All values below are estimates from a machine-learned model of what the named method would give, not calculations or measurements. Some random noise has been added.

We consider a defect pair in SiGe, ordered as zinc blende (the real alloy is random) with Mg substituting for Si next to interstitial Cr (remark: all defects neutral), for which the surrogate HSE06 pairwise binding energy is 1.9 eV.
Within the surrogate HSE06 approximation, the overall cluster binding energy (all species neutral, positive when more stable than the fully separated parts) for the vacancy-centred GaP3V cluster in Si (Fd-3m) takes the value about 6.7 eV.
The interface segregation energy (lowest-energy interface site minus semiconductor bulk site) that surrogate r2SCAN assigns to a single N atom replacing Si at the interface that Si(110) forms with GdSi (FeB type) (remark: an idealized interface) is -3.0 eV.
Here the solute segregation energy (energy with the dopant at its preferred interface site less that with it in the semiconductor) for C substituting for Si at the interface of VIr3 on Si(111) (remark: an idealized interface) is given by surrogate r2SCAN as -1.0 eV.
[surrogate HSE06] The pair binding energy (neutral charge states, negative if unbound) for the 1NN complex of an adsorbed Cu atom with one O atom adsorbed on the sheet in monolayer MoSe2 is 1.44 eV.
If surrogate r2SCAN is used for the Hf5Ge3/SiGe(110) interface with a single As atom replacing Si (remark: an idealized interface), the resulting interfacial segregation energy is -0.99 eV.
With surrogate r2SCAN, the work of separation for CuPd(110) deposited over 6.9 atoms of Cl per square nanometre on anti-anatase-type Mo2N(001) (remark: not checked against measurements) is 0.6 J/m².
According to surrogate r2SCAN, the relaxed film-substrate work of separation for rhenium diboride-type ReB2(11-20) covered first with 0.40 ML of O and then with Ag(111) (remark: not checked against measurements) equals about 1.23 J/m².
Density functional theory with surrogate HSE06 puts the complex binding energy (sum of the two neutral formation energies minus that of the neutral pair) for a complex of one Co atom in an interstitial position and a single Ni atom replacing Ti at nearest-neighbour separation in TiO2 (I41/amd) at 3.60 eV.
According to surrogate r2SCAN, the work of adhesion (energy per area to part the interface into relaxed surfaces, leaving the impurity where the energy is lower) for the interface between Ta(110) and rhombohedral trifluoride-type AlF3(10-10) containing C at an areal density of 10.8 nm^-2 (remark: not checked against measurements) equals about 1.0 J/m2.
Q: What is the surrogate r2SCAN+rVV10 separation energy per unit area (after relaxation, impurity kept on the side that minimizes the energy) for Cu(111) bonded to TaN(11-20) (ε-TaN structure) with 2.6 atoms of B per square nanometre in between (remark: this method has passed no lab check, and failed one on pairs that react)? A: 2.6 J/m2.
Going by surrogate HSE06, the interstitial binding energy (relative to the existing neutral cluster and a distant neutral interstitial, positive if bound) for the vacancy-centred P2V cluster in Si after capturing Ti at an interstitial site should be 2.6 eV.
For the 1NN complex of the Cr_Si substitutional defect with the Ag-on-Ge substitution in SiGe (F-43m), we find the surrogate HSE06 neutral-pair binding energy (positive when the pair is more stable than its separate neutral parts) to be 0.5 eV.
